HgNiVZn in F-43m was studied in ML-r2SCAN, where its theoretical density equals 10.5 g/cm³.

LiInTeS4 in Imma was studied in ML-r2SCAN + SOC, where its valence-band spin-splitting coefficient α equals 0.0000 eV Å.

Within ML-r2SCAN, neutral V_P in Sc8Zr7P6 in P-31m, trigonal is found to have a net magnetic moment of the vacancy supercell relative to the pristine supercell of 0.008 μ_B.

Within ML-r2SCAN+rVV10 with HSE06 band edges, a hexagonal BN(0001)/ZnP2(001) junction is found to have a CBM of BN relative to ZnP2 of 1.53 eV.